Estimates, from a fitted model

# ML-estimated c-axis length [Å]; ML-estimated Debye θ [K]
Pd2Pt (P63/mmc) is 6.6, 260
tetragonal CuIn₀.₉₁Ca₀.₀₉Te₂ (I4̄2d) is 13.2, 190
rhombohedral Al₁.₆₃Fe₀.₃₇O₃ (R3̄c) is 12.5, 840
rhombohedral LaMgO₃ (R3̄c) is 13.9, 480
Mn13Al6N12H8 (P63/m) is 5.7, 540
Sc7SnBr12 (R-3) is 14.4, 210
tetragonal Sm₂Ge₃O₃N₄ (P4̄2₁m) is 5.5, 460
rhombohedral NdTm₃Pb₄O₁₂ (R3̄m) is 17.6, 320
tetragonal K₂CoCl₄(H₂S)₂ (P4₂/mnm) is 8.4, 220
tetragonal Tm₀.₈₅Sc₀.₁₅OsPO (P4/nmm) is 8.9, 330
Al4ErFe3O12 (R32) is 10.4, 670
trigonal Sn₀.₃Ti₀.₇Se₂ (P3̄m1) is 8.5, 210
BaCs2GeS4 (I-42m) is 9.7, 170
CoBO3 (R-3c) is 13.7, 750
tetragonal SrRhGa₃ (I4mm) is 9.6, 280
tetragonal Zr₃Si₅Te₂ (P4/mbm) is 10.0, 400
rhombohedral Na₃AuSe₂ (R3̄c) is 11.3, 180
Li2MgGe (P63/mmc) is 8.0, 460
Cs2Ge3IrO9 (P-3c1) is 9.7, 310
rhombohedral Cs₂NaFe₃F₁₂ (R3̄m) is 15.2, 290
hexagonal Hf₀.₂₇Zr₀.₇₃B₂ (P6/mmm) is 4.49, 830
tetragonal GdFe₀.₁Si₂Os₁.₉ (I4/mmm) is 10.0, 320
trigonal Ba₃Nb₁.₃Ta₀.₇ZnO₉ (P3̄m1) is 7.0, 380
tetragonal MnHBr (P4/nmm) is 7.6, 220